Estimated by a model fitted to DFT

compound	case	functional	remark	(+5/+4) level measured from the valence band maximum [eV]
m-HfO2	nearest-neighbor pair of a W atom occupying a Hf site and Hf replacing an O atom	estimated HSE06	shallow levels aren't counted	2.3